{"formula": "TbCuTe2", "sg": "P-421m", "xc": "ML-r2SCAN, averaged at 300 K, over all directions", "mean hole effective mass mh* [m₀]": 0.49}
{"formula": "Ba2Ag5BiS6", "sg": "C2/m", "xc": "ML-HSE", "predicted Eg [eV]": 1.91}
{"formula": "GaP0.375Sb0.625/In0.0625Al0.625Ga0.3125As on InP(001)", "xc": "ML-HSE06 with spin–orbit coupling", "remark": "this method failed a lab check", "valence band lineup (GaP0.375Sb0.625 measured from In0.0625Al0.625Ga0.3125As) [eV]": 0.60}
{"formula": "Cu3Zr on amorphous ZrO2", "xc": "ML-r²SCAN", "remark": "a learned potential made the glass; this method failed a lab check", "effective workfunction Φ_eff [eV]": 3.84}
{"formula": "amorphous silicon strontium titanium aluminum oxide (Si0.37Sr0.23Ti0.21Al0.19O1.675)", "xc": "ML-r2SCAN+rVV10", "remark": "a learned potential made the glass", "E_form [eV per atom]": -3.21}
{"formula": "RbTiCl6", "sg": "C2/c", "xc": "ML-HSE", "predicted Eg [eV]": 2.45}
{"formula": "K2PdS8O26", "sg": "P42/m", "xc": "ML-r²SCAN", "electron effective mass m* [m₀]": 46}
{"formula": "junction between Cd0.625Zn0.375Se and aluminum arsenide on a (001) InP substrate", "xc": "ML-HSE06 with spin–orbit coupling", "remark": "this method failed a lab check", "conduction band lineup (AlAs measured from Zn0.375Cd0.625Se) [eV]": 0.61}
{"formula": "Cu3TaTeSe2S", "sg": "Cm", "xc": "ML-r2SCAN+rVV10", "incompressibility [GPa]": 43.6}
{"formula": "Ca9Er6Fe3Co2Ir6", "sg": "R3", "xc": "ML-r²SCAN", "plasma frequency [eV]": 1.52}
{"formula": "amorphous Hf40Al34Si21Nb5 oxide", "xc": "ML-r²SCAN", "remark": "a learned potential made the glass", "dielectric constant κ (static)": 11.6}
{"formula": "amorphous Sb20S17Si18Te45", "xc": "ML-r2SCAN+rVV10", "remark": "a learned potential made the glass", "E_form [eV per atom]": -0.12}
{"formula": "CsZn3Cr7Te2Se12", "sg": "Fd-3m", "xc": "ML-r2SCAN and HSE06", "static dielectric constant": 11.9}
{"formula": "Hf7TaC8", "sg": "Fm-3m", "xc": "ML-r²SCAN", "modulus of rigidity [GPa]": 210}
{"formula": "GaAs", "sg": "P63/mmc", "case": "(11-21) surface", "xc": "ML-r2SCAN+rVV10", "surface formation energy [J/m2]": 0.51}
{"formula": "CaYCuTeSe2", "sg": "Cmcm", "case": "Zr_{Y}", "xc": "ML-HSE", "remark": "further charges may be stable", "(+/0) donor level above the valence band [eV]": 0.97}